Rough figures, taken from calculations and perturbed at random.

For the valence band offset (GaP less Si) of the interface of GaP grown on (001) silicon, approximate HSE06 yields about -0.81 eV.
Modelling the Al0.5Ga0.5As/GaAs(001) interface with approximate r2SCAN, one finds that the valence band offset (Al0.5Ga0.5As less GaAs) is about -0.3 eV.
For the Ge/Si(001) interface, the valence band offset (Ge less Si) at the approximate r2SCAN level of theory is about 0.62 eV.
Approximate r2SCAN predicts the valence band offset (AlAs less GaAs) for the AlAs/GaAs(001) interface to be -0.32 eV.
The approximate r2SCAN valence band offset (Al0.25Ga0.75N less GaN) for the Al0.25Ga0.75N/GaN(0001) interface is about -0.32 eV.
Evaluating the valence band offset (Ge less Si) for the interface of Ge on Si(001) with approximate r2SCAN gives about 1.0 eV.
The approximate r2SCAN result for the valence band offset (InAs less GaSb) of the interface of InAs on GaSb(001) is -0.4 eV.
Estimated valence band offset (In0.25Ga0.75N less GaN) for the interface of In0.25Ga0.75N on GaN(0001) (approximate HSE06): about 0.13 eV.
Property: valence band offset (Al0.25Ga0.75As less GaAs); system: the Al0.25Ga0.75As/GaAs(001) interface; approximate r2SCAN value: about -0.19 eV.
Method: approximate HSE06; property: valence band offset (AlAs less GaAs); structure: the AlAs/GaAs(001) interface; value: -0.54 eV.
The entry for the Al0.25Ga0.75As/GaAs(001) interface records the approximate r2SCAN valence band offset (Al0.25Ga0.75As less GaAs) as -0.39 eV.
Question: For the interface of Si0.75Ge0.25 grown on (110) silicon (remark: the alloy is an ordered stand-in), what is the valence band offset (Si0.75Ge0.25 less Si) in approximate HSE06? Answer: 0.14 eV.
Note on the interface of GaP grown on (001) silicon: valence band offset (GaP less Si) with approximate r2SCAN is -0.47 eV.
The approximate r2SCAN number for the valence band offset (In0.5Al0.5As less In0.5Ga0.5As) of the In0.5Al0.5As/In0.5Ga0.5As(001) interface is -0.4 eV.
